Surrogate-model predictions

Task: estimate the ML-estimated r²SCAN+rVV10 result for rhombohedral LaCuO3 (11-20) on top of AlB2-type ThNi2 (10-11).
Answer: work of separation 4.3 J/m²

Q: What does ML-estimated r²SCAN+rVV10 give for fcc Pd (100) on top of orthorhombic Ru5Si3 (010)?
A: The work of separation is 4 J/m².

Q: What does ML-estimated r²SCAN+rVV10 give for cubic Ca (100) on top of orthorhombic Ba5Sb4 (100) (remark: this method failed a lab check: work of separation)?
A: The work of separation is 1.1 J/m².

Q: What does ML-estimated r²SCAN+rVV10 give for bcc Nb (111) on top of rhombohedral KTbS2 (0001) (remark: this method failed a lab check: work of separation)?
A: The work of separation is 0.6 J/m².

Q: What does ML-estimated r²SCAN+rVV10 give for Pm-3m MgAg(111) on Fm-3m Li3Sb(111) (remark: this method failed a lab check: work of separation)?
A: The work of separation is 1.3 J/m².

Task: estimate the ML-estimated r²SCAN+rVV10 result for bcc W (100) on top of olivine-type BeAl2O4 (010) (remark: this method failed a lab check: work of separation).
Answer: work of separation 2 J/m²

Task: estimate the ML-estimated r²SCAN+rVV10 result for Mo (110) on wurtzite-structured BeO (10−10) (remark: this method failed a lab check: a work of adhesion's change between two substrates).
Answer: work of separation 1.1 J/m²

Task: estimate the ML-estimated r²SCAN+rVV10 result for tetragonal ZrH2 (101) on top of cubic LaPd3 (111).
Answer: work of separation 2.1 J/m²

Task: estimate the ML-estimated r²SCAN+rVV10 result for cubic Ge (100) on top of rhombohedral CuAlO2 (01-12).
Answer: work of separation 0.8 J/m²

Q: What does ML-estimated r²SCAN+rVV10 give for fluorite-type PtIn2 (111) on top of rhombohedral NaErS2 (10-14) (remark: this method failed a lab check: work of separation)?
A: The work of separation is 0.7 J/m².

Task: estimate the ML-estimated r²SCAN+rVV10 result for cubic Ca (110) on top of tetragonal Ta2B (101).
Answer: work of separation 2.2 J/m²

Task: estimate the ML-estimated r²SCAN+rVV10 result for tetragonal NbPd3 (001) on top of tetragonal Sr2Nb5O9 (001).
Answer: work of separation 1.9 J/m²

Task: estimate the ML-estimated r²SCAN+rVV10 result for cubic RuAl (110) on top of rhombohedral Ba2NF (10-14) (remark: this method failed a lab check: work of separation).
Answer: work of separation 1.5 J/m²

Task: estimate the ML-estimated r²SCAN+rVV10 result for Fm-3m Pt(100) on Cmcm Fe3Al2Si4(021).
Answer: work of separation 5 J/m²

Q: What does ML-estimated r²SCAN+rVV10 give for CsCl-type YbPd (111) on top of monoclinic NbAs2 (001)?
A: The work of separation is 3 J/m².

Task: estimate the ML-estimated r²SCAN+rVV10 result for L12 Ni3Si (111) on top of B2 HoRh (100).
Answer: work of separation 3.8 J/m²

Q: What does ML-estimated r²SCAN+rVV10 give for chalcopyrite MgGeAs2 (001) on top of cubic PbSe (100)?
A: The work of separation is 0.6 J/m².

Task: estimate the ML-estimated r²SCAN+rVV10 result for tetragonal AgInSe2 (110) on top of tetragonal Cu2HgSiTe4 (110).
Answer: work of separation 0.7 J/m²

Q: What does ML-estimated r²SCAN+rVV10 give for monoclinic LaNbO4 (22-1) on top of tetragonal Sr4As2O (110)?
A: The work of separation is 0.8 J/m².

Q: What does ML-estimated r²SCAN+rVV10 give for rhombohedral Sb (0001) on top of orthorhombic Cu3Sn (100)?
A: The work of separation is 0.8 J/m².

Q: What does ML-estimated r²SCAN+rVV10 give for P4/mmm BaNb4O6(001) on Pm-3m RbCaF3(100) (remark: this method failed a lab check: work of separation)?
A: The work of separation is 0.9 J/m².

Task: estimate the ML-estimated r²SCAN+rVV10 result for F-43m TiCoSb(110) on P4mm PbTiO3(100).
Answer: work of separation 1.7 J/m²

Q: What does ML-estimated r²SCAN+rVV10 give for RuAl (110) on GeO2 (110) (rutile type) (remark: this method failed a lab check: a work of adhesion's change between two substrates)?
A: The work of separation is 1.6 J/m².

Task: estimate the ML-estimated r²SCAN+rVV10 result for TiSi2 (010) [Fddd] on top of cubic CsBr (110) (remark: this method failed a lab check: work of separation).
Answer: work of separation 0.5 J/m²